# A fitted model's guesses for materials that may not exist (not simulated directly)

Ca3IrGe3 (Cmcm)
functional: ML-DFT (r2SCAN)
CIELAB lightness L*: 74.5

HfNiPd2 (P6_3/mmc, No. 194)
functional: ML-DFT (r2SCAN)
CIELAB lightness L*: 79.1

Ba2Au7Ga2 (C2/m, No. 12)
functional: ML-DFT (r2SCAN)
CIELAB lightness L*: 80.0

CuTaNbS4 (P3m1, No. 156)
functional: ML-r2SCAN+rVV10
CIELAB lightness L*: 66.7

ZnRh2Bi2 (P21/m)
functional: ML-DFT (r2SCAN)
CIELAB lightness L*: 78.1

Al3Mg2Ag3 (P6_3/mcm, No. 193)
functional: ML-DFT (r2SCAN)
CIELAB lightness L*: 88.6

Sc4PtAl (C222_1, No. 20)
functional: ML-DFT (r2SCAN)
CIELAB lightness L*: 77.1

Zr2RuGa3 (R-3m, No. 166)
functional: ML-DFT (r2SCAN)
CIELAB lightness L*: 76.7

Y8GePb3Te4 (R-3m, No. 166)
functional: ML-r2SCAN+rVV10
CIELAB lightness L*: 67.9

SPd2Sb2 (Amm2)
functional: ML-DFT (r2SCAN)
CIELAB lightness L*: 78.1

TiNbSn2 (P63/mmc)
functional: ML-DFT (r2SCAN)
CIELAB lightness L*: 74.5

La5Al2Bi (I4/mcm, No. 140)
functional: ML-DFT (r2SCAN)
CIELAB lightness L*: 77.6

Ga7W (Fm-3m, No. 225)
functional: ML-DFT (r2SCAN)
CIELAB lightness L*: 85.6

Sc15Ga15Pd6Ru5Pt4 (P-62m, No. 189)
functional: ML-DFT (r2SCAN)
CIELAB lightness L*: 76.5

Mg5Pb6Bi (Immm, No. 71)
functional: ML-DFT (r2SCAN)
CIELAB lightness L*: 89.5

CuPt3 (I4/mmm, No. 139)
functional: ML-DFT (r2SCAN)
CIELAB lightness L*: 87.9

Y2Al2VSn (P6_3/mmc, No. 194)
functional: ML-DFT (r2SCAN)
CIELAB lightness L*: 76.4

LaAl3 (P63/mmc)
functional: ML-DFT (r2SCAN)
CIELAB lightness L*: 82.2

In4Pd4Sn (I4/mmm, No. 139)
functional: ML-DFT (r2SCAN)
CIELAB lightness L*: 83.8

CoAu (Cmmm)
functional: ML-DFT (r2SCAN)
CIELAB lightness L*: 83.4

Cu9Ge5Pt7 (Cmce, No. 64)
functional: ML-DFT (r2SCAN)
CIELAB lightness L*: 80.3

Ca11Y3Th3ZnPb3 (P4/mbm, No. 127)
functional: ML-DFT (r2SCAN)
CIELAB lightness L*: 78.4

Ti5HfFe4 (P4/mmm, No. 123)
functional: ML-DFT (r2SCAN)
CIELAB lightness L*: 79.9

Mg3Fe2 (P4_132, No. 213)
functional: ML-DFT (r2SCAN)
CIELAB lightness L*: 82.4

Fe2Pd5Pt5W2 (I4/mmm, No. 139)
functional: ML-DFT (r2SCAN)
CIELAB lightness L*: 84.7

Zr2Al (I4/mcm, No. 140)
functional: ML-DFT (r2SCAN)
CIELAB lightness L*: 77.2

BaScMg (Cmcm, No. 63)
functional: ML-DFT (r2SCAN)
CIELAB lightness L*: 77.5

LuFeGe2 (Cmcm, No. 63)
functional: ML-DFT (r2SCAN)
CIELAB lightness L*: 74.9

Ca2ZnSi3 (Imm2, No. 44)
functional: ML-DFT (r2SCAN)
CIELAB lightness L*: 67.1

Ca2Pd2Si (Fdd2, No. 43)
functional: ML-DFT (r2SCAN)
CIELAB lightness L*: 79.6

Mg5AgSc (C2/c)
functional: ML-DFT (r2SCAN)
CIELAB lightness L*: 87.1

La10In3Ag2Ru2 (P-3m1)
functional: ML-DFT (r2SCAN)
CIELAB lightness L*: 78.1